Within ML-GGA-PBEsol, HfVAlC (P6_3mc) is found to have a compression modulus of 161 GPa.
Within ML-r²SCAN, an amorphous SiO2/HfO2 gate stack with 75% B–25% Ca oxide dipole layer (remark: a learned potential made the glass; this method failed a lab check; the HfO2 is largely crystalline) is found to have a threshold-voltage change (ΔVTH) of -0.463 V.
Within ML-r²SCAN, TiVPt4 (Pmmm) is found to have a modulus of elasticity in shear of 107 GPa.
Within ML-r2SCAN+rVV10 with HSE06 band edges, a CuAlO2(10-10) (P6_3/mmc)/CaGe2O5(10-1) (P-1) heterostructure is found to have a hole barrier from CuAlO2 into CaGe2O5 of 2.19 eV.